Estimates for ideal, clean interfaces

According to ML-r2SCAN+rVV10, Ni(001) on MgAl2O4(001) (spinel structure) (remark: this method failed a lab check: a work of adhesion's change between two substrates) has an ideal work of separation of 1.2 J m⁻².
At the ML-r2SCAN+rVV10 level, the Pm-3m Ni3Si (110)/Fddd TiGe2 (010) interface shows an ideal work of separation of 3.74 J m⁻².
At the ML-r2SCAN+rVV10 level, the P4/nmm ZrS (001)/Fm-3m Na2Te (111) interface (remark: this method failed a lab check: work of separation) shows an ideal work of separation of 0.26 J m⁻².
According to ML-r2SCAN+rVV10, the P63/mmc Ti2AlN (0001)/P63/mmc Pt2Si3 (0001) interface has an ideal work of separation of 4.28 J m⁻².
According to ML-r2SCAN+rVV10, the P4/mmm CoPt (101)/Pm-3m Sc3InN (100) interface has an ideal work of separation of 3.57 J m⁻².
At the ML-r2SCAN+rVV10 level, a Hf (0001) coating on B-terminated CuAl2-type W2B (001) (remark: this method has passed no lab check, and failed one on pairs that react) shows an ideal work of separation of 4.85 J m⁻².
According to ML-r2SCAN+rVV10, the I4/mmm Y2BiO2 (103)/R-3m RbDyO2 (10-14) interface (remark: this method failed a lab check: work of separation) has an ideal work of separation of 0.94 J m⁻².
According to ML-r2SCAN+rVV10, the Pm-3m HoTl (111)/Pnma Cr3C (010) interface has an ideal work of separation of 3.61 J m⁻².
At the ML-r2SCAN+rVV10 level, the P63/mmc Co (10-11)/Cmcm VB (010) interface shows an ideal work of separation of 5.55 J m⁻².
According to ML-r2SCAN+rVV10, the P-3m1 HfTe2 (0001)/Pbcn MgTe2O5 (001) interface (remark: this method failed a lab check: work of separation) has an ideal work of separation of 0.24 J m⁻².
At the ML-r2SCAN+rVV10 level, Rh(001) on NbC(001) (rock salt structure) (remark: this method has passed no lab check, and failed one on pairs that react) shows an ideal work of separation of 3.87 J m⁻².
At the ML-r2SCAN+rVV10 level, the P6/mmm ThNi2 (0001)/P4/nmm InBi (001) interface shows an ideal work of separation of 2.41 J m⁻².
At the ML-r2SCAN+rVV10 level, Pm-3m PrCd(110) on Pna21 ZnGeN2(100) (remark: this method failed a lab check: work of separation) shows an ideal work of separation of 2.57 J m⁻².
At the ML-r2SCAN+rVV10 level, the I-42m Ag2ZnSnS4 (001)/P43212 SiO2 (001) interface shows an ideal work of separation of 1.12 J m⁻².
At the ML-r2SCAN+rVV10 level, I-43d Bi4Si3O12(110) on Ia-3 Ho2O3(110) shows an ideal work of separation of 1.5 J m⁻².
At the ML-r2SCAN+rVV10 level, the P63/mmc WB2 (0001)/Cmcm YGe3 (010) interface shows an ideal work of separation of 4.24 J m⁻².
According to ML-r2SCAN+rVV10, Fm-3m Au(111) on Fm-3m GeTe(111) (remark: this method failed a lab check: work of separation) has an ideal work of separation of 0.95 J m⁻².
According to ML-r2SCAN+rVV10, a CuAu (101) coating on scheelite-type HfGeO4 (112) (remark: this method failed a lab check: a work of adhesion's change between two substrates) has an ideal work of separation of 1.16 J m⁻².
According to ML-r2SCAN+rVV10, the I4/mcm TlInSe2 (100)/I-42d CuInSe2 (101) interface has an ideal work of separation of 0.39 J m⁻².
According to ML-r2SCAN+rVV10, Pm-3m Ca3PN(110) on P213 ZrOS(110) has an ideal work of separation of 1.3 J m⁻².
According to ML-r2SCAN+rVV10, R-3m AgScO2(01-12) on P-3m1 HfSe2(0001) has an ideal work of separation of 0.46 J m⁻².
At the ML-r2SCAN+rVV10 level, the P6/mmm TaB2 (10-11)/Pm-3m YZn (110) interface shows an ideal work of separation of 2.95 J m⁻².
At the ML-r2SCAN+rVV10 level, the I-42m Cu2HgSiTe4 (001)/P63mc KSnAs (10-10) interface shows an ideal work of separation of 0.55 J m⁻².
According to ML-r2SCAN+rVV10, the Pm-3m TiRe (100)/Fm-3m NaF (100) interface (remark: this method failed a lab check: work of separation) has an ideal work of separation of 1.3 J m⁻².